ML estimates for real and hypothetical materials (not simulated directly):

- Fm-3m ThN(110) on Cmcm Ta3N5(110): ML-r2SCAN+rVV10 with HSE06 band edges (remark: this method failed a lab check) electron barrier 0.20 eV
- face-centered cubic Pt (111) on an orthorhombic Ba₂ZnBi₂ (010) substrate: ML-r2SCAN+rVV10 with HSE06 band edges (remark: this method failed a lab check) electron barrier 0.12 eV
- trigonal Ti₂O (10-10) on an orthorhombic CaTiO₃ (010) substrate: ML-r2SCAN+rVV10 with HSE06 band edges (remark: this method failed a lab check) electron barrier 0.29 eV
- C2/m TaSb2(20-1) on P4/mbm KAlF4(001): ML-r2SCAN+rVV10 with HSE06 band edges (remark: this method failed a lab check) electron barrier 5.58 eV
- hexagonal Pt₂Si₃ (0001) on a cubic SiC₂N₄ (110) substrate: ML-r2SCAN+rVV10 with HSE06 band edges (remark: this method failed a lab check) electron barrier 2.88 eV
- cubic YZn (100) on a rhombohedral CaPdF₆ (12-32) substrate: ML-r2SCAN+rVV10 with HSE06 band edges (remark: this method failed a lab check) electron barrier 0.83 eV
- B2 SmRh (110) on a tetragonal InGaP₂ (112) [zincblende (110)] substrate: ML-r2SCAN+rVV10 with HSE06 band edges (remark: this method failed a lab check; 4f levels left out) electron barrier 0.71 eV
- rutile-type IrO₂ (101) on a monoclinic HfSe₃ (001) substrate: ML-r2SCAN+rVV10 with HSE06 band edges (remark: this method failed a lab check) electron barrier 0.21 eV
- hexagonal MoN (10-10) on an orthorhombic MgB₄ (100) substrate: ML-r2SCAN+rVV10 with HSE06 band edges (remark: this method failed a lab check) electron barrier 0.92 eV
- MgCu2-type ScNi₂ (111) on a wurtzite-stannite Cu₂CdSiSe₄ (010) substrate: ML-r2SCAN+rVV10 with HSE06 band edges (remark: this method failed a lab check) electron barrier 0.53 eV
- α-Ga (111) on a t-HfO₂ (001) substrate: ML-r2SCAN+rVV10 with HSE06 band edges (remark: this method failed a lab check) electron barrier 1.44 eV
- hexagonal Pt₂B (0001) on a t-ZrO₂ (100) substrate: ML-r2SCAN+rVV10 with HSE06 band edges (remark: this method failed a lab check) electron barrier 2.31 eV
- cubic LaSn₃ (110) on a cubic BaSnO₃ (110) substrate, lattice match 2: ML-r2SCAN+rVV10 with HSE06 band edges (remark: this method failed a lab check) electron barrier -0.57 eV
- face-centered cubic Pt (100) on a monoclinic AlGa₃N₄ (010) [wurtzite (11-20)] substrate: ML-r2SCAN+rVV10 with HSE06 band edges (remark: this method failed a lab check) electron barrier 1.88 eV
- cubic TiIr₃ (110) on a cubic SrO (100) substrate: ML-r2SCAN+rVV10 with HSE06 band edges (remark: this method failed a lab check) electron barrier 1.49 eV
- cubic SrTl (110) on a polar orthorhombic ZrO₂ (100) substrate: ML-r2SCAN+rVV10 with HSE06 band edges (remark: this method failed a lab check) electron barrier 0.92 eV